Estimated by a model fitted to DFT

ML-estimated HSE06 predicts that Ga on Mo's site next to a vacancy of Mo in 2H-MoS2 (P63/mmc) has a binding energy (positive if they attract) (Ga_Mo(-1) + v_Mo(0) → Ga_Mo–v_Mo(-1)) of 1.14 eV.
surrogate HSE06 gives the La–Bi complex (La_C–Bi_C) in zinc-blende silicon carbide (remark: shallow levels aren't counted) a transition level above valence band (+4/+3) of 0.09 eV.
ML-predicted HSE06 gives the Mo–As complex (Mo_Al–As_Al) in alpha-aluminum oxide a binding energy (positive if they attract) (As_Al(+2) + Mo_Al(+2) → As_Al–Mo_Al(+4)) of -1.54 eV.
ML-predicted HSE06 predicts that the H–Li complex (H_i–Li_Si) in alpha-quartz silicon dioxide (remark: shallow levels aren't counted) has a transition level above valence band (+1/0) of 1.25 eV.
ML-estimated r2SCAN gives the Ga–vacancy pair moving on the F sublattice in orthorhombic yttrium trifluoride (Pnma, No. 62) (1- charge state) a migration barrier of 1.77 eV.
ML-predicted HSE06 predicts that the H–S complex (H_i–S_O) in c-indium(III) oxide has a binding energy (positive if they attract) (S_O(+2) + H_i(+1) → S_O–H_i(+3)) of -0.45 eV.
estimated HSE06 predicts that a defect pair of vanadium at an interstitial site and As at a substitutional site in diamond (carbon) has a binding energy (positive if they attract) (between neutral defects) of 3.29 eV.
surrogate r2SCAN predicts that Ge_i diffusion in orthorhombic disilicon dinitride oxide (Cmc21, No. 36) (2- charge state) has a migration barrier of 1.28 eV.
ML-estimated r2SCAN gives Ta_i diffusion in zinc(II) selenide (ZnSe) (neutral charge state) a migration barrier of 1.21 eV.
ML-estimated HSE06 gives the As–Be complex (As_i–Be_Ga) in gallium(III) arsenide (GaAs) a binding energy (positive if they attract) (Be_Ga(-1) + As_i(+2) → Be_Ga–As_i(+1)) of 1.15 eV.
estimated HSE06 gives the Li–B complex (Li_i–B_Si) in silicon (Si) a binding energy (positive if they attract) (B_Si(-1) + Li_i(+1) → B_Si–Li_i(0)) of 0.34 eV.
estimated HSE06 gives the Na–O complex (Na_i–O_Si) in zircon-type hafnium orthosilicate a binding energy (positive if they attract) (O_Si(-4) + Na_i(+1) → O_Si–Na_i(-3)) of 3.54 eV.
ML-predicted HSE06 gives the Lu–C complex (Lu_Hf–C_O) in o-hafnia (Pca21, No. 29) (remark: shallow levels aren't counted) a transition level above valence band (+3/+2) of 3.01 eV.
ML-estimated HSE06 gives the vacancy–P complex (V_Ga–P_Ga) in monoclinic IGZO (InGaZnO4) (P2/m, No. 10) (an ordered alloy) a binding energy (positive if they attract) (P_Ga(+2) + v_Ga(-3) → P_Ga–v_Ga(-1)) of 2.5 eV.
ML-r2SCAN gives Fe_i diffusion in anatase titania (I41/amd, No. 141) (4+ charge state) a migration barrier of 0.96 eV.
estimated r2SCAN gives the Sn–vacancy pair moving on the Ag sublattice in elemental silver (Ag) a migration barrier of 0.62 eV.
surrogate HSE06 gives Ag migration by the interstitial mechanism in Ge (Fd-3m) (diamond-cubic, charge 0) a migration barrier of 0.32 eV.
surrogate HSE06 predicts that the Na–Li complex (Na_Al–Li_Al) in aluminum nitride (AlN) (remark: shallow levels aren't counted) has a transition level above valence band (-1/-2) of 1.93 eV.
ML-HSE06 gives Pt on Si's site next to interstitial Cu in zinc-blende SiGe (F-43m) (an ordered alloy) a binding energy (positive if they attract) (Pt_Si(-1) + Cu_i(+1) → Pt_Si–Cu_i(0)) of 0.74 eV.
ML-HSE06 gives the Cu–Mg complex (Cu_i–Mg_Zr) in monoclinic HZO (HfZrO4) (Pc, No. 7) (an ordered alloy) a binding energy (positive if they attract) (Mg_Zr(-2) + Cu_i(+1) → Mg_Zr–Cu_i(-1)) of 0.89 eV.
surrogate HSE06 predicts that Sn on Ga's site next to Zn on Ga's site in zinc-blende GaSb (F-43m) has a binding energy (positive if they attract) (Sn_Ga(+1) + Zn_Ga(-1) → Sn_Ga–Zn_Ga(0)) of 0.22 eV.
surrogate r2SCAN predicts that the N–vacancy pair moving on the O sublattice in tetragonal zirconium dioxide (P42/nmc, No. 137) (1+ charge state) has a migration barrier of 1.13 eV.
surrogate HSE06 gives Ba_i diffusion in zircon-type ZrSiO4 (I41/amd, No. 141) (2+ charge state) a migration barrier of 0.3 eV.
ML-estimated HSE06 gives the Cr–C complex (Cr_i–C_N) in gallium(III) nitride (GaN) (remark: shallow levels aren't counted) a transition level below conduction band (+3/+2) of 3.01 eV.